Machine-learning estimates, not calculations

Q: What does ML-predicted r²SCAN+rVV10 give for Pm-3m TiRu(110) on P3121 Te(10-10) (remark: this method failed a lab check: work of separation)?
A: The W_sep is 2.64 J/m2.

Q: What does ML-predicted r²SCAN+rVV10 give for Im-3m Fe(111) on Pm-3m LaSn3(111)?
A: The W_sep is 2.5 J/m2.

Task: estimate the ML-predicted r²SCAN+rVV10 result for Os(0001) in contact with MgSiN2(100) (remark: this method failed its lab check).
Answer: W_sep 2.57 J/m2

Task: estimate the ML-predicted r²SCAN+rVV10 result for InSe(0001) [P-6m2] on a cubic Tl2PtCl6(111) substrate.
Answer: W_sep 0.26 J/m2

Q: What does ML-predicted r²SCAN+rVV10 give for Pm-3m BaNbO3(111) on Pm-3m SrMg(111)?
A: The W_sep is 2.06 J/m2.

Q: What does ML-predicted r²SCAN+rVV10 give for rhombohedral Y2C(10-14) on a rhombohedral Ni3Se2(10-11) substrate?
A: The W_sep is 2.22 J/m2.

Q: What does ML-predicted r²SCAN+rVV10 give for rock-salt NaH(100) on a cubic CsHgF3(100) substrate?
A: The W_sep is 1.37 J/m2.

Q: What does ML-predicted r²SCAN+rVV10 give for fcc Cu(110) on a tetragonal Mo3B2(100) substrate?
A: The W_sep is 4.24 J/m2.

Q: What does ML-predicted r²SCAN+rVV10 give for trigonal Sb2Te(0001) on a cubic LaZn(100) substrate?
A: The W_sep is 2.06 J/m2.

Task: estimate the ML-predicted r²SCAN+rVV10 result for tetragonal TiAl3(001) on a defect chalcopyrite ZnIn2Se4(100) substrate (remark: this method failed a lab check: work of separation).
Answer: W_sep 1.42 J/m2

Task: estimate the ML-predicted r²SCAN+rVV10 result for Pm-3m TiRu(100) on Pbcn FeAl3Si2(001).
Answer: W_sep 5.45 J/m2

Task: estimate the ML-predicted r²SCAN+rVV10 result for hexagonal WS2(0001) on an orthorhombic CaCl2(100) substrate.
Answer: W_sep 0.16 J/m2

Q: What does ML-predicted r²SCAN+rVV10 give for fcc Cu(111) on a tetragonal Fe2B(001) substrate?
A: The W_sep is 3.74 J/m2.

Task: estimate the ML-predicted r²SCAN+rVV10 result for trigonal Zr5Te6(10-10) on a Heusler Co2FeSi(111) substrate.
Answer: W_sep 2.87 J/m2

Q: What does ML-predicted r²SCAN+rVV10 give for P63/mmc Hf(10-10) on P4/nmm CuMnAs(100)?
A: The W_sep is 3.19 J/m2.

Task: estimate the ML-predicted r²SCAN+rVV10 result for P-3m1 Nd2O2Se(01-11) on Pnma BaBr2(101).
Answer: W_sep 0.55 J/m2

Q: What does ML-predicted r²SCAN+rVV10 give for trigonal SrZn2P2(0001) on a hexagonal CaIn2P2(0001) substrate?
A: The W_sep is 1.32 J/m2.

Task: estimate the ML-predicted r²SCAN+rVV10 result for orthorhombic CuTe(001) on a fcc Pd(100) substrate.
Answer: W_sep 1.89 J/m2

Q: What does ML-predicted r²SCAN+rVV10 give for cubic ZrC(100) on a tetragonal MnGa(001) substrate?
A: The W_sep is 2.72 J/m2.

Task: estimate the ML-predicted r²SCAN+rVV10 result for tetragonal Nd2O2Te(103) on a cubic ZrO2(110) substrate.
Answer: W_sep 1.32 J/m2

Task: estimate the ML-predicted r²SCAN+rVV10 result for I41/amd YSi2(001) on Pbca ZnSb(010) (remark: this method failed a lab check: work of separation).
Answer: W_sep 1.18 J/m2

Task: estimate the ML-predicted r²SCAN+rVV10 result for bcc Na(110) on a rhombohedral Ni3Se2(10-11) substrate.
Answer: W_sep 1.12 J/m2

Q: What does ML-predicted r²SCAN+rVV10 give for tetragonal GeO2(100) on a tetragonal InPS4(100) substrate?
A: The W_sep is 0.21 J/m2.

Task: estimate the ML-predicted r²SCAN+rVV10 result for hexagonal V2AlC(0001) on a fluorite CaF2(111) substrate (remark: this method failed a lab check: work of separation).
Answer: W_sep 0.62 J/m2

Task: estimate the ML-predicted r²SCAN+rVV10 result for R-3m NaRhO2(0001) on P-3m1 HfS2(0001).
Answer: W_sep 0.84 J/m2

Q: What does ML-predicted r²SCAN+rVV10 give for PuBr3-type DyCl3(001) on a fluorite-type HgF2(100) substrate?
A: The W_sep is 0.6 J/m2.

Task: estimate the ML-predicted r²SCAN+rVV10 result for C15 LuIr2(111) on a cubic MgAu(111) substrate.
Answer: W_sep 2.8 J/m2

Q: What does ML-predicted r²SCAN+rVV10 give for hcp Os(10-11) on a cubic K2SiF6(111) substrate (remark: this method failed a lab check: work of separation)?
A: The W_sep is 0.38 J/m2.

Q: What does ML-predicted r²SCAN+rVV10 give for Ibam Ba2ZnSb2(110) on R-3m NaYS2(0001)?
A: The W_sep is 0.74 J/m2.

Task: estimate the ML-predicted r²SCAN+rVV10 result for CsCl-type NdHg(100) on a trigonal CaI2(0001) substrate (remark: this method failed a lab check: work of separation).
Answer: W_sep 0.37 J/m2

Task: estimate the ML-predicted r²SCAN+rVV10 result for hexagonal AlN(10-10) on a TiSi2-type RuAl2(101) substrate.
Answer: W_sep 2.12 J/m2

Task: estimate the ML-predicted r²SCAN+rVV10 result for Tl(0001) on Al-ended Ta2AlC(0001) (211 MAX structure) (remark: this method has passed no lab check, and failed one on pairs that react).
Answer: W_sep 1.48 J/m2